Estimated by a model fitted to DFT

| formula | space group | system | theory | remark | result |
|---|---|---|---|---|---|
| 3C-SiC | F-43m | complex of C substituting for Si and Ta on the Si site | estimated HSE06 | shallow levels aren't counted | position of the +1/0 level above the VBM 2.2 eV |
| α-quartz SiO2 | - | complex of a Fe_Si substitution and a F_i interstitial | surrogate HSE06 | shallow levels aren't counted | transition level above valence band (0/-1) 2.43 eV |
| α-Al2O3 | R-3c | complex of C substituting for Al and Re replacing an Al atom | ML-predicted HSE06 | shallow levels aren't counted | transition level above valence band (+1/0) 4.18 eV |
| Si-I | - | Sb on Si's site next to interstitial Na | surrogate HSE06 | shallow levels aren't counted | transition level for +2/0 relative to the VBM 0.98 eV |
| zinc-blende GaAs | - | single Si atom replacing Ga as a nearest neighbour of a single Hf atom replacing Ga | ML-estimated HSE06 | shallow levels aren't counted | thermodynamic +1/0 level above the valence band 1.33 eV |
| hexagonal La2O3 | - | Cl_O-W_La complex | surrogate HSE06 | shallow levels aren't counted | transition level above valence band (-3/-4) 5.09 eV |
| monoclinic ZrO2 | P21/c | C at a site normally held by O paired with substitutional C on the Zr site at nearest-neighbour distance | ML-predicted HSE06 | shallow levels aren't counted | ε(+2/-2) − E_V 3.44 eV |
| monoclinic HfO2 | - | complex of a Sc_Hf substitution and an extra, interstitial nitrogen atom | ML-HSE06 | shallow levels aren't counted | (0/-2) level measured from the valence band maximum 2.9 eV |
| ceria (CeO2) | Fm-3m | single P atom replacing O immediately neighbouring the N-on-O substitution | ML-estimated HSE06 | shallow levels aren't counted | transition level above valence band (+8/+6) 0.74 eV |
| bixbyite In2O3 | Ia-3 | F on O's site next to interstitial vanadium (V, which isn't a vacancy) | ML-predicted hybrid DFT (HSE06) | shallow levels aren't counted | (3+/2+) level relative to the valence band maximum 1.97 eV |
| β-Ga2O3 | C2/m | K_i interstitial beside a vacant gallium site | surrogate HSE06 | shallow levels aren't counted | transition level for 0/-1 relative to the VBM 1.55 eV |
| wurtzite AlN | - | Mn_Al-Si_Al complex | estimated HSE06 | shallow levels aren't counted | ε(+2/+1) referenced to the valence band edge 0.78 eV |